Approximate values: calculated results with some random noise added.

According to approximate r2SCAN, the energy barrier for migration within the (0 0 1) plane for interstitial tin diffusion in hexagonal lanthanum sesquioxide (4+ charge state) equals about 1.52 eV.
The value we adopt for the approximate r2SCAN activation energy of the diffusion coefficient of molybdenum-vacancy-assisted migration of molybdenum-site silicon in bcc molybdenum is about 4.80 eV.
For the Ru (11-24) grain boundary with substitutional C at the tight site, approximate r2SCAN gives the segregation energy per point defect as -0.94 eV.
Modelling rhombohedral lithium niobate (11-20) covered by tetragonal titanium hydride (112) (remark: this method failed a lab check: work of separation) with approximate r²SCAN+rVV10, one finds that the work of interfacial separation is 1.7 J/m^2.
The approximate r²SCAN+rVV10 number for the work of interfacial separation of F-43m SiGe(110) on Cc Cu2GeSe3(010) is 1.7 J/m^2.
The approximate r2SCAN E_rel (lowest found at r = 4.65 Å, q = +1, zero at the nearest pair) for Ca on La's site next to a vacancy of O in rhombohedral LaAlO3 (R-3c) is 0.08 eV.
In the approximate r2SCAN description of ruthenium containing dissolved iodine at 450 kelvin, the grain boundary segregation free energy is -1.3 eV.
At the approximate HSE06 level, the charge-state transition level (0/-1) under the CBM for Zn on In's site next to interstitial F in bixbyite In2O3 (Ia-3) (remark: Zn_In–F_i(0) can rearrange into a lower defect; the host may rearrange around Zn_In–F_i(0); Zn_In–F_i can rearrange into a lower defect) is about 1.62 eV.
The short answer is that the approximate r²SCAN+rVV10 with HSE06 band edges conduction band lineup (Mo0.5W0.5Te2 measured from WS2) for Mo0.5W0.5Te2 on WS2 is 0.5 eV.
For B on Be's site next to B on Be's site in wurtzite BeO (P63mc), we find the approximate r2SCAN association energy for B_Be• + B_Be• -> (B_Be–B_Be)•• (isolated defects minus complex) to be -0.9 eV.
The approximate HSE06+SOC result for the electron barrier height shift of the tin dopant replacing silicon at site 1 of atomic plane 4 (coordinated by 4 Si) at the interface between silicon and amorphous Mo0.33Si0.67, sample 2 is about -0.14 eV.
For reference, the approximate r2SCAN energy barrier for migration within the (0 0 1) plane for Cl migration by the vacancy mechanism in WSe2 (P63/mmc, bulk 2H, on Se's site, paired with a vacancy of Se, charge +1) is 2.9 eV.
For B on Ge's site next to B on Ge's site in diamond-cubic Ge (Fd-3m), the E_rel (lowest found at r = 4.71 Å, q = -2, zero at the nearest pair) at the approximate r2SCAN level of theory is -0.5 eV.
The charge-state transition level (+1/0) referenced to the VBM that approximate r2SCAN assigns to the lanthanum-hydrogen pair (La_Zr–H_i) in HfZrO4 (hafnium zirconate) (Pc, No. 7, compositionally ordered alloy) is -0.20 eV.
The entry for the boron-gallium pair (B_Ga–Ga_As) in zinc-blende gallium monoarsenide (remark: B_Ga–Ga_As can rearrange into a lower defect; at or just beyond a band edge in HSE06) records the approximate r2SCAN charge-state transition level (+2/+1) referenced to the VBM as -0.85 eV.
Approximate LDA (VASP, on a learned potential's structure, mesh ang: 32) puts the segregation energy per point defect for a Σ17(410) grain boundary in Cu with C in hole 2 and C for its roomy atom and S for its tight atom at about -1.45 eV.
With approximate r²SCAN+rVV10 with HSE06 band edges, the conduction band lineup (MoSSe measured from WSSe) for a MoSSe/WSSe van der Waals heterostructure is 0.02 eV.
The approximate r2SCAN result for the segregation energy per point defect of the Rh Σ19(331) GB with F substituting for Rh at the open site is about -2.48 eV.
